Machine-learning estimates, not calculations

ML-predicted HSE06 predicts that the Lu_Al-Cr_i pair in θ-Al2O3 [C2/m] has an energy released by the reaction Lu_Al(0) + Cr_i(+1) → Lu_Al–Cr_i(+1) of 0.19 eV.

estimated HSE06 gives Br on O's site next to a vacancy of Ti in tetragonal SrTiO3 a binding energy (positive if they attract) (Br_O(+1) + v_Ti(-4) → Br_O–v_Ti(-3)) of 1.37 eV.

ML-predicted r2SCAN predicts that Bi migration by the interstitial mechanism in ZrO2 [P21/c] (monoclinic, charge -1) has a diffusion barrier of 1.85 eV.

surrogate HSE06 predicts that C on Se's site next to N on Se's site in 2H-WSe2 (remark: shallow levels aren't counted) has a transition level above valence band (-1/-2) of 0.99 eV.

ML-estimated r2SCAN predicts that substitutional Sn on the C sublattice diffusing with a C vacancy [+1] in 4H-SiC has a migration barrier of 6.5 eV.

ML-HSE06 gives a complex of Si at a Ga site and a Ni_i interstitial in wurtzite GaN (remark: shallow levels aren't counted) a ε(+3/+2) − E_V of 0.19 eV.

estimated HSE06 gives Pd_i carrying total charge 0 in zinc-blende GaP an energy barrier for diffusion (excluding formation) of 0.39 eV.

surrogate HSE06 gives the first-neighbour pair formed by the Ta_Ti substitutional defect and substitutional Cl on the O site in rutile TiO2 [P42/mnm] a neutral-state association energy of -0.09 eV.